ML estimates for real and hypothetical materials (not simulated directly).

[ML-HSE06] orthorhombic BaLaFe2O4 (Cmmm): energy by which FM order is favored over the best competing order = -88 meV per magnetic atom
[ML-r2SCAN] cubic Y2Ta3Ni3GeC (Fd-3m): energy by which FM order is favored over the best competing order = 4 meV per magnetic atom
[ML-r2SCAN] Ra2ScOsO6 (Fm-3m): energy by which FM order is favored over the best competing order = -86 meV per magnetic atom
[ML-r2SCAN] tetragonal Cu6Ga (P4/mmm): energy by which FM order is favored over the best competing order = -1 meV per magnetic atom
[ML-r²SCAN+U] tetragonal SrCo2(MnO4)2 (I41cd): energy by which FM order is favored over the best competing order = -5 meV per magnetic atom
[ML-HSE06] orthorhombic MnGaF5 (Cmcm): energy by which FM order is favored over the best competing order = -6 meV per magnetic atom
[ML-r²SCAN+U] trigonal CuCrRuO6 (P312): energy by which FM order is favored over the best competing order = -42 meV per magnetic atom
[ML-r²SCAN+U] monoclinic Rb4Mn2Cu3Hg2O10 (C2): energy by which FM order is favored over the best competing order = -34 meV per magnetic atom